Machine-learning estimates, not calculations

compound, space group, system, functional, remark, result
3C-carborundum, -, interstitial vanadium next to interstitial sodium, ML-predicted HSE06, -, "pairing energy ((Na(i)–vanadium(i))^• formed from Na(i)^• + vanadium(i)^×, positive means attraction) 0.49 eV"
wurtzite GaN, -, "extra, interstitial Na atom beside an extra, interstitial F atom", ML-predicted HSE06, -, binding energy associated with F_i(-1) + Na_i(+1) → F_i–Na_i(0) 0.85 eV
MgO, Fm-3m, "Ag migration by the interstitial mechanism, rock-salt, charge +2", ML-r2SCAN, -, rate-limiting migration barrier 1.19 eV
silicon, -, O_Si-H_i complex, ML-HSE06, shallow levels aren't counted, transition level below conduction band (+1/0) 0.33 eV
TiO2, P42/mnm, "F_i in charge state +1, rutile", ML-estimated r2SCAN, -, diffusion barrier 1.51 eV
beta-Si3N4, -, La in place of one Si atom paired with Ta at a Si site, surrogate HSE06, -, fixed-charge binding energy for La_Si(0) + Ta_Si(+1) → La_Si–Ta_Si(+1) 0.5 eV
bulk hexagonal BN, -, Y atom occupying a B site paired with a Na atom at an interstitial site, ML-HSE06, shallow levels aren't counted, ε(+1/0) referenced to the valence band edge 4.18 eV
SiO2, -, "diffusing Ga interstitials, q = +1, α-quartz", estimated r2SCAN, -, rate-limiting migration barrier 0.41 eV
θ-Al2O3, -, extra H atom between lattice sites with the W_Al substitutional defect as its nearest neighbour, surrogate HSE06, -, binding energy of the +4 complex -1.45 eV
zircon (ZrSiO4), -, P on Si's site next to interstitial Ni, surrogate HSE06, shallow levels aren't counted, (+1/-1) level measured from the valence band maximum 5.22 eV
fluorite CaF2, -, interstitial N atom in the 0 charge state, estimated r2SCAN, -, migration energy 0.56 eV
ZnTe, -, "interstitial Zr in the +4 charge state, zinc-blende", ML-predicted r2SCAN, -, long-range migration barrier 1.71 eV
bixbyite In2O3, -, complex of B at a site normally held by In and the F interstitial at nearest-neighbour separation, estimated HSE06, shallow levels aren't counted, +1/0 thermodynamic level below the CBM 1.95 eV
2H-AlN, -, Ca on Al's site next to In on Al's site, estimated HSE06, shallow levels aren't counted, transition level below conduction band (+1/0) 5.11 eV
wurtzite BeO, -, single N atom replacing O directly beside one N atom in place of a host O atom, surrogate HSE06, -, charge-neutral pair binding energy 1.08 eV
rutile SnO2, -, complex of a C_O substitution and F replacing an O atom, ML-predicted HSE06, -, binding energy for E_F pinned at mid-gap -0.44 eV
α-quartz GeO2, -, N substituting for O next to S replacing an O atom, ML-HSE06, shallow levels aren't counted, E(+2/+1) − E_VBM 1.32 eV
monoclinic HfO2, P21/c, W at a Hf site beside a Fe_Hf substitution, estimated HSE06, shallow levels aren't counted, E_C − ε(-2/-3) 0.36 eV
HfZrO4, Pc, "Fe on Hf's site next to Si on Hf's site, an ordered alloy", estimated HSE06, -, binding energy of the -4 complex -0.23 eV
BAs, -, "C in interstitial configuration, q = +2, zinc-blende", ML-estimated HSE06, -, energy barrier for diffusion (excluding formation) 1.28 eV
orthorhombic Si2N2O, -, Ti on the Si site next to Zr substituting for Si, ML-HSE06, -, Fermi-level-dependent binding energy at the valence band's top 0.26 eV
2H-MoS2, -, nearest-neighbor pair of a Mn interstitial and P at a S site, ML-estimated HSE06, -, binding energy for P_S(-1) + Mn_i(+2) → P_S–Mn_i(+1) 1.17 eV
diamond-cubic Ge, Fd-3m, Pt on Ge's site next to interstitial N, ML-estimated HSE06, -, binding energy of the neutral pair 1.2 eV
zinc-blende ZnS, -, O on S's site next to interstitial Li, estimated HSE06, shallow levels aren't counted, transition level above valence band (+1/-1) 3.09 eV
InGaZnO4, P2/m, "Na atom occupying a Ga site beside substitutional Al on the Zn sublattice, an ordered alloy", ML-predicted HSE06, -, binding energy (Fermi level at the valence band's top) 0.05 eV
monoclinic ZrO2, P21/c, Te on O's site next to interstitial Ni, ML-HSE06, -, binding energy (positive if they attract) (Te_O(+4) + Ni_i(+2) → Te_O–Ni_i(+6)) -0.77 eV
diamond, -, "diffusing S interstitials, q = -2", ML-r2SCAN, -, hopping barrier for long-range diffusion 3.84 eV
YF3, Pnma, "B on interstitial sites, q = -1, orthorhombic", ML-predicted r2SCAN, -, migration barrier 1.07 eV
wurtzite ZnO, -, Si_Zn substitution beside Ga replacing an O atom, ML-estimated HSE06, -, pair binding energy (Ga_O(+1) + Si_Zn(+2) → Ga_O–Si_Zn(+3)) -0.6 eV
zinc-blende InP, F-43m, first-neighbour pair formed by one Cd atom in place of a host In atom and substitutional Sb on the In site, estimated HSE06, -, binding energy with the Fermi level at the conduction band's bottom 0.35 eV
litharge-type SnO, -, substitutional As on the Sn sublattice next to a vacancy on the Sn site, estimated HSE06, -, binding energy with pair and constituents neutral 1.21 eV
2H-WSe2, -, C atom occupying a W site paired with a C interstitial, surrogate HSE06, -, defect-pair binding energy for C_W(-1) + C_i(+2) → C_W–C_i(+1) 2.68 eV